Cs3ScFe2O6 (C2/m), (10-1) surface; ML-r²SCAN+U; IP: 3.0 eV
strontium lanthanum lithium sulfide (SrLaLiS3) (Pnma, #62), (101) facet; ML-DFT-r2SCAN; IP: 5.4 eV
Ag2 As8 Ba1 Na2 O24 Sr1 (P-1, #2); ML-DFT-r2SCAN; static dielectric constant ε_0: 9
Al3Sc(111) on CeO2(111) (fluorite structure); ML-r²SCAN+rVV10 (remark: this method failed a lab check); interfacial cleavage energy: 1.9 J/m²
Ta5In3 (I4/mcm), (111) surface; ML-DFT-r2SCAN; WF: 4.2 eV
Sr-Nb-Ti compound SrNb7Ti4 (P-3m1, #164); ML-DFT-r2SCAN; electrical resistivity at 300 K: 104 μΩ cm
As1 Cu2 (C2/m, #12); ML-DFT-r2SCAN; heat of formation: 0.0 eV atom⁻¹
a-ZrSiON (34.6 at.% Zr, 3.8 at.% Si, 30.8 at.% O and 30.8 at.% N); ML-r²SCAN+rVV10 (remark: a learned potential made the glass); modulus of elasticity in tension: 150 GPa
C6H8N2S4 (P2_1/c, #14), (010) facet; ML-DFT-r2SCAN; IP: 5.3 eV
Cmcm InVO4(011) on F-43m BAs(111)A, fit 2; ML-r²SCAN+rVV10 with HSE06 band edges; ΔE_v (InVO4 relative to BAs): -3.1 eV
Ca1 Cd1 Se5 Si3 (P-1, #2); ML-DFT-r2SCAN; static dielectric constant ε_0: 13
calcium lanthanum telluride (CaLa2Te4) (Fd-3m, #227), vacancy-mediated Te self-diffusion, ion charge: -2, path: the easiest; ML-HSE06 on a learned potential's paths; barrier height for migration: 0.9 eV
junction between Zn0.25Mg0.75S0.4375Te0.5625 and AlAs, strained to ZnTe (001); ML-HSE06 with spin–orbit coupling (remark: this method failed a lab check); ΔE_c (AlAs relative to Zn0.25Mg0.75S0.4375Te0.5625): -0.5 eV
Sr4Ta2O9 (P-3c1); ML-r²SCAN, quasi-harmonic to first order; mean linear thermal expansion coefficient at 300 K from r2SCAN: 8 ppm/K
amorphous silicon tantalum aluminum oxide (Ta/(Si+Ta+Al) = 0.31, Al/(Si+Ta+Al) = 0.04); ML-DFT-r2SCAN (remark: a learned potential made the glass); form. energy: -2.9 eV atom⁻¹
LaB6/AlN(10-10) stack; ML-r²SCAN with HSE06 band edges (remark: this method failed a lab check); barrier height Φ_Bn: 2.4 eV